Rough figures, taken from calculations and perturbed at random.

Q: What is the approximate r2SCAN+rVV10 with HSE06 band edges electron injection barrier for Mo(110) on Na2O(111) (antifluorite structure)? A: about 2.4 eV.
For TiC on top of β-Ga2O3 (-201) (remark: this method failed its lab check), the electron injection barrier expected from approximate r2SCAN with HSE06 band edges is 0.00 eV.
The table lists the approximate r2SCAN+rVV10 with HSE06 band edges electron injection barrier for the monoclinic MoO2 (10-1)/cubic ZnS (110) contact (remark: this method failed a lab check: a barrier's change between two metals on one substrate) as about 2.8 eV.
The predicted electron injection barrier for WP2 on top of 6H-SiC (000-1) (remark: this method failed its lab check), using approximate r2SCAN with HSE06 band edges, is about 1.16 eV.
Approximate r2SCAN with HSE06 band edges | ScIn3 on BeTe(110) (remark: this method failed its lab check) | electron injection barrier | about 1.76 eV
Our approximate r2SCAN+rVV10 with HSE06 band edges estimate of the electron injection barrier for Fm-3m Th(111) on P-3m1 La2O2S(0001) (remark: this method failed a lab check: a barrier's change between two metals on one substrate) is 0.8 eV.
Density functional theory with approximate r2SCAN with HSE06 band edges puts the electron injection barrier for WSi2 on top of diamond (001) (remark: this method failed its lab check) at about 5.02 eV.
Based on approximate r2SCAN+rVV10 with HSE06 band edges, the electron injection barrier for the orthorhombic NiSi (011)/orthorhombic ZnSb (001) contact (remark: this method failed a lab check: a barrier's change between two metals on one substrate) is estimated at about 0.72 eV.
